Estimates, from a fitted model

ML-estimated conduction-band effective mass [m_e]:
K3Al4Ga2As7 | 0.400
KHgP | 0.079
Mg1.9Sc0.1Sn [Fm-3m] | 0.438
BaSrTi2H7 | 0.99
Cd1.15Eu0.05B1.65Mn0.15O4 [Fd-3m] | 6.5
Rb6Pb3WBr6Cl18 | 1.76
Sr0.94La0.06SnO3 | 0.375
Cd1.035Cu0.115In1.7Sn0.15O4 | 0.236
Ba0.6Ge0.4Se [Fm-3m] | 0.76
Cd3InSi3SbAs6 | 0.077
KAsS2 | 0.87
AgSe | 0.287
KDySe2 | 0.54
BeZn4Te5 | 0.199
GeC | 0.376
CrI | 1.97
MoCl6 | 2.10
InNdNi2Se5 [P63/mmc] | 0.63
GdAgO2 | 0.67
Ba5Sn2P6 | 0.494
Li2AgBiTe3 | 0.318
ErScTeCl4 | 1.90
SnSbCl | 0.338
K0.8Li0.2TaO3 | 0.65